We take the ML-estimated refractive index of Na3ScSe3 to be 2.24.
We take the ML-estimated refractive index of DyH4Br3O11 to be 1.77.